At the ML-r2SCAN meta-GGA level, Ga3SnGe2Pd8 (P4/nmm, no. 129) shows a crystallographic density Dx of 9.8 g cm⁻³.
According to ML-r2SCAN meta-GGA, samarium borate (P63, no. 173) has a crystallographic density Dx of 5.87 g cm⁻³.